| compound | symmetry | system | theory | remark | result |
|---|---|---|---|---|---|
| B₆₀Sr₂₅Cu₁₅ glass | - | - | ML-r2SCAN | a learned potential made the glass | density ρ 4.02 g/cm3 |
| LiNGe | F-43m | Ge on N's site | ML-r2SCAN with HSE06 band edges | further charges may be stable | (+1/0) donor level above the valence band 0.65 eV |